Machine-learning estimates, not calculations

Compound & Space group & System & Theory & Result \\
\hline
rutile SnO2 & P42/mnm & Mg on Sn's site next to P on Sn's site & ML-HSE06 hybrid DFT & pairing energy for neutral pair from neutral constituents (isolated defects minus complex) 3.01 eV \\
rutile titanium(IV) oxide & - & complex formed by the hydrogen interstitial and a sodium substitutional on titanium & ML-HSE06 hybrid DFT & pairing energy for neutral pair from neutral constituents (isolated defects minus complex) 3.24 eV \\
3C-carborundum & F$\bar{4}$3m, cubic & complex formed by a germanium substitutional on silicon and a boron substitutional on silicon & ML-predicted HSE06 hybrid DFT & pairing energy for $\mathrm{B_{Si}}$[−] + $\mathrm{Ge_{Si}}$[0] ⇌ ($\mathrm{B_{Si}}$–$\mathrm{Ge_{Si}}$)[−] (isolated defects minus complex) 0 eV \\
cubic gallium monoarsenide & - & complex formed by the chlorine interstitial and a gallium vacancy & ML-HSE06 hybrid DFT & pairing energy for $\mathrm{V_{Ga}}$[3−] + $\mathrm{Cl_{i}}$[+] ⇌ ($\mathrm{V_{Ga}}$–$\mathrm{Cl_{i}}$)[2−] (isolated defects minus complex) 2.08 eV \\
β-gallia & - & complex formed by a sodium substitutional on gallium and a sodium substitutional on gallium & surrogate HSE06 hybrid DFT & pairing energy for E$_F$ at midgap (isolated defects minus complex) -0.91 eV \\
alpha-aluminium oxide & R$\bar{3}$c, rhombohedral & complex formed by the manganese interstitial and a zinc substitutional on aluminum & ML-HSE06 hybrid DFT & pairing energy for $\mathrm{Zn_{Al}}$[−] + $\mathrm{Mn_{i}}$[+] ⇌ ($\mathrm{Zn_{Al}}$–$\mathrm{Mn_{i}}$)[0] (isolated defects minus complex) 0.78 eV \\
diamond cubic elemental silicon & - & complex formed by the iron interstitial and oxygen on a lattice site & surrogate HSE06 hybrid DFT & pairing energy for neutral pair from neutral constituents (isolated defects minus complex) 1.6 eV \\
zircon-type hafnium(IV) silicate & - & complex formed by a niobium substitutional on hafnium and a fluorine substitutional on oxygen & ML-estimated HSE06 hybrid DFT & pairing energy for $\mathrm{F_{O}}$[−] + $\mathrm{Nb_{Hf}}$[3−] ⇌ ($\mathrm{F_{O}}$–$\mathrm{Nb_{Hf}}$)[4−] (isolated defects minus complex) -0.01 eV \\
2H-aluminium nitride & - & complex formed by a manganese substitutional on aluminum and a magnesium substitutional on aluminum & estimated HSE06 hybrid DFT & pairing energy for $\mathrm{Mg_{Al}}$[−] + $\mathrm{Mn_{Al}}$[−] ⇌ ($\mathrm{Mg_{Al}}$–$\mathrm{Mn_{Al}}$)[2−] (isolated defects minus complex) -0.56 eV \\
quartz (silicon(IV) oxide) & P3$_2$21, trigonal & complex formed by a potassium substitutional on silicon and a germanium substitutional on silicon & estimated HSE06 hybrid DFT & pairing energy for $\mathrm{Ge_{Si}}$[0] + $\mathrm{K_{Si}}$[−] ⇌ ($\mathrm{Ge_{Si}}$–$\mathrm{K_{Si}}$)[−] (isolated defects minus complex) 0.54 eV \\
rutile germanium oxide & - & complex formed by the copper interstitial and the carbon interstitial & surrogate HSE06 hybrid DFT & pairing energy for E$_F$ at the VBM (isolated defects minus complex) -2.23 eV \\
zinc-blende Si$_{0.5}$Ge$_{0.5}$ & - & complex formed by a phosphorus substitutional on germanium and a lanthanum substitutional on germanium, an ordered alloy & ML-HSE06 hybrid DFT & pairing energy for E$_F$ at the VBM (isolated defects minus complex) 0.24 eV \\
wurtzite GaN & P63mc & La on Ga's site next to S on N's site & ML-HSE06 hybrid DFT & pairing energy for $\mathrm{La_{Ga}}$[0] + $\mathrm{S_{N}}$[+] ⇌ ($\mathrm{La_{Ga}}$–$\mathrm{S_{N}}$)[+] (isolated defects minus complex) -0.11 eV \\
diamond (carbon) & - & complex formed by gallium on a lattice site and boron on a lattice site & estimated HSE06 hybrid DFT & pairing energy for $\mathrm{B_{C}}$[−] + $\mathrm{Ga_{C}}$[0] ⇌ ($\mathrm{B_{C}}$–$\mathrm{Ga_{C}}$)[−] (isolated defects minus complex) 0.31 eV \\
bixbyite yttrium(III) oxide & - & complex formed by a titanium substitutional on yttrium and a sulfur substitutional on oxygen & estimated HSE06 hybrid DFT & pairing energy for neutral pair from neutral constituents (isolated defects minus complex) 0.8 eV \\
m-zirconium oxide & - & complex formed by a phosphorus substitutional on oxygen and a calcium substitutional on zirconium & ML-estimated HSE06 hybrid DFT & pairing energy for neutral pair from neutral constituents (isolated defects minus complex) 4.09 eV \\
bixbyite In2O3 & Ia-3 & K on In's site next to interstitial Li & ML-predicted HSE06 hybrid DFT & pairing energy for neutral pair from neutral constituents (isolated defects minus complex) 2.4 eV \\
zinc-blende indium monophosphide & F$\bar{4}$3m, cubic & complex formed by a nitrogen substitutional on phosphorus and a hafnium substitutional on indium & estimated HSE06 hybrid DFT & pairing energy for $\mathrm{Hf_{In}}$[+] + $\mathrm{N_{P}}$[0] ⇌ ($\mathrm{Hf_{In}}$–$\mathrm{N_{P}}$)[+] (isolated defects minus complex) 0.05 eV \\
monoclinic hafnium dioxide & P2$_1$/c, monoclinic & complex formed by a sodium substitutional on hafnium and a boron substitutional on hafnium & surrogate HSE06 hybrid DFT & pairing energy for $\mathrm{B_{Hf}}$[−] + $\mathrm{Na_{Hf}}$[3−] ⇌ ($\mathrm{B_{Hf}}$–$\mathrm{Na_{Hf}}$)[4−] (isolated defects minus complex) 0.22 eV \\
diamond-cubic germanium & - & complex formed by the manganese interstitial and cobalt on a lattice site & surrogate HSE06 hybrid DFT & pairing energy for $\mathrm{Co_{Ge}}$[0] + $\mathrm{Mn_{i}}$[2+] ⇌ ($\mathrm{Co_{Ge}}$–$\mathrm{Mn_{i}}$)[2+] (isolated defects minus complex) 0.78 eV \\
ordered Hf$_{0.5}$Zr$_{0.5}$O$_2$ & Pc, monoclinic & complex formed by a titanium substitutional on hafnium and a rhenium substitutional on hafnium, an ordered alloy & estimated HSE06 hybrid DFT & pairing energy for $\mathrm{Re_{Hf}}$[3+] + $\mathrm{Ti_{Hf}}$[+] ⇌ ($\mathrm{Re_{Hf}}$–$\mathrm{Ti_{Hf}}$)[4+] (isolated defects minus complex) -0.14 eV \\
B1 magnesium monoxide & - & complex formed by the iron interstitial and a selenium substitutional on oxygen & estimated HSE06 hybrid DFT & pairing energy for $\mathrm{Se_{O}}$[0] + $\mathrm{Fe_{i}}$[+] ⇌ ($\mathrm{Se_{O}}$–$\mathrm{Fe_{i}}$)[+] (isolated defects minus complex) 0.26 eV \\
hexagonal boron nitride & - & complex formed by a nitrogen-on-boron antisite defect and a cadmium substitutional on boron & ML-predicted HSE06 hybrid DFT & pairing energy for $\mathrm{Cd_{B}}$[0] + $\mathrm{N_{B}}$[+] ⇌ ($\mathrm{Cd_{B}}$–$\mathrm{N_{B}}$)[+] (isolated defects minus complex) 2.05 eV \\
hexagonal lanthanum(III) oxide & - & complex formed by the cobalt interstitial and an yttrium substitutional on lanthanum & estimated HSE06 hybrid DFT & pairing energy for $\mathrm{Y_{La}}$[0] + $\mathrm{Co_{i}}$[−] ⇌ ($\mathrm{Y_{La}}$–$\mathrm{Co_{i}}$)[−] (isolated defects minus complex) 0.29 eV \\